Estimates for ideal, clean interfaces

Q: What does surrogate r²SCAN+rVV10 give for hexagonal MoSe2(0001) on a perovskite KMgH3(100) substrate?
A: The work of interfacial separation is 0.21 J/m^2.

Task: estimate the surrogate r²SCAN+rVV10 result for Cmmm Nb5B6(010) on Im-3m Na(110).
Answer: work of interfacial separation 1.34 J/m^2

Task: estimate the surrogate r²SCAN+rVV10 result for Y(0001) on KMgF3(110) (cubic perovskite structure) (remark: this method failed a lab check: a work of adhesion's change between two substrates).
Answer: work of separation (WoS) 0.9 J/m^2

Task: estimate the surrogate r²SCAN+rVV10 result for bcc Li(110) on a tetragonal MnPd(101) substrate.
Answer: work of interfacial separation 2.35 J/m^2

Task: estimate the surrogate r²SCAN+rVV10 result for Ir(001) on ZrSiO4(101) (zircon structure) (remark: this method failed a lab check: a work of adhesion's change between two substrates).
Answer: work of separation (WoS) 1.6 J/m^2

Task: estimate the surrogate r²SCAN+rVV10 result for hexagonal Ni3N(0001) on a trigonal SrZn2P2(0001) substrate (remark: this method failed a lab check: work of separation).
Answer: work of interfacial separation 2.43 J/m^2

Q: What does surrogate r²SCAN+rVV10 give for an Al(111) coating on Ti-terminated 211 MAX-type Ti2SnC(0001) (remark: this method has passed no lab check, and failed one on pairs that react)?
A: The work of separation (WoS) is 3.69 J/m^2.

Task: estimate the surrogate r²SCAN+rVV10 result for η′-Cu6Sn5(001) on a rhombohedral Sb(01-15) substrate.
Answer: work of interfacial separation 1.01 J/m^2

Q: What does surrogate r²SCAN+rVV10 give for Fddd RuAl2(001) on Pnma BaSi2O5(100)?
A: The work of interfacial separation is 0.35 J/m^2.

Task: estimate the surrogate r²SCAN+rVV10 result for rocksaline MgMoN2(0001) on a monoclinic MnPS3(001) substrate.
Answer: work of interfacial separation 0.97 J/m^2

Q: What does surrogate r²SCAN+rVV10 give for hexagonal WC(10-10) on a monoclinic NdS2(010) substrate (remark: this method failed a lab check: work of separation)?
A: The work of interfacial separation is 1.48 J/m^2.

Q: What does surrogate r²SCAN+rVV10 give for orthorhombic Nb2C(201) on a cubic ThN(111) substrate?
A: The work of interfacial separation is 3.34 J/m^2.